| formula | space group | functional | solar absorptance of an opaque sample [%] |
|---|---|---|---|
| SrPtAgSb₂ | I-4m2 | ML-r2SCAN+rVV10 | 50.2 |